Machine-learning estimates, not calculations

I-4 Cu2ZnSnS4(001)/I4/mmm Sr3Ti2O7(001) stack
functional: ML-estimated r²SCAN+rVV10
W_sep: 1.11 J/m2

Pa-3 PdSb2(100)/Ibam V6Si5(110) stack
functional: ML-estimated r²SCAN+rVV10
W_sep: 2.13 J/m2

R-3c Ga2O3(01-12)/C2/c LuNbO4(010) stack
functional: ML-estimated r²SCAN+rVV10
W_sep: 1.89 J/m2

P-3m1 Sc2C(10-10) on P212121 BaGeO3(001)
functional: ML-estimated r²SCAN+rVV10
remark: this method failed a lab check: work of separation
W_sep: 1.56 J/m2

I4/mmm TiH2(112)/Cmcm CaTi2O4(021) stack
functional: ML-estimated r²SCAN+rVV10
W_sep: 2.74 J/m2

Fm-3m VH2(110)/C2/m Ga2O3(100) stack
functional: ML-estimated r²SCAN+rVV10
remark: this method failed a lab check: work of separation
W_sep: 1.43 J/m2

Pm-3m FeNi3(110)/Fm-3m Pt(111) stack
functional: ML-estimated r²SCAN+rVV10
W_sep: 4.86 J/m2

R-3m KLaTe2(10-14)/P3_221 SiO2(10-11) stack
functional: ML-estimated r²SCAN+rVV10
W_sep: 1.29 J/m2

R-3c LaAlO3(10-14)/R-3m Sr3V2O8(01-12) stack
functional: ML-estimated r²SCAN+rVV10
W_sep: 1.27 J/m2

Fd-3m HfMo2(100)/P6/mmm AlB2(0001) stack
functional: ML-estimated r²SCAN+rVV10
W_sep: 5 J/m2

Pnma Ca2Si(100)/I4_1/amd LuPO4(110) stack
functional: ML-estimated r²SCAN+rVV10
W_sep: 0.69 J/m2

P6_3mc MoN(11-20)/Pm-3m TiRe(111) stack
functional: ML-estimated r²SCAN+rVV10
W_sep: 4.5 J/m2

Fm-3m Ir(110)/R-3m KNdS2(10-11) stack
functional: ML-estimated r²SCAN+rVV10
remark: this method failed a lab check: work of separation
W_sep: 1.61 J/m2

Pm-3n V3Ge(100)/Pna2_1 ZnGeN2(010) stack
functional: ML-estimated r²SCAN+rVV10
remark: this method failed a lab check: work of separation
W_sep: 2.96 J/m2

P6_3/mmc Zr2InN(0001)/P6_3/mmc Tc(10-10) stack
functional: ML-estimated r²SCAN+rVV10
W_sep: 4.92 J/m2

P6/mmm LaCu2(10-11) on I4mm Pb2ZrTiO6(100) [perovskite (110)]
functional: ML-estimated r²SCAN+rVV10
remark: this method failed a lab check: work of separation
W_sep: 2.12 J/m2

Pnma SrRuO3(010)/Fdd2 TiP2S6(100) stack
functional: ML-estimated r²SCAN+rVV10
remark: this method failed a lab check: work of separation
W_sep: 0.64 J/m2

R-3c Fe2O3(01-12)/I-42d AgGaTe2(110) stack
functional: ML-estimated r²SCAN+rVV10
W_sep: 0.42 J/m2

Pm-3m LaSn3(111)/Pnma Ca3SiO(110) stack
functional: ML-estimated r²SCAN+rVV10
remark: this method failed a lab check: work of separation
W_sep: 1.24 J/m2

Pm-3m MgAg(100) on Fm-3m Al(111)
functional: ML-estimated r²SCAN+rVV10
W_sep: 2.02 J/m2

F-43m SiC(110) on R-3m B6P(10-11)
functional: ML-estimated r²SCAN+rVV10
W_sep: 4.92 J/m2

Pnma Ni2Ge(100)/I4/mcm Nb5Si3(110) stack
functional: ML-estimated r²SCAN+rVV10
W_sep: 4.04 J/m2

P-3m1 Co2AlSi2(11-20)/Pm-3m FeRh(100) stack
functional: ML-estimated r²SCAN+rVV10
W_sep: 3.63 J/m2

Pnma SrZrO3(101)/Pnma SrHfO3(010) stack
functional: ML-estimated r²SCAN+rVV10
W_sep: 2.97 J/m2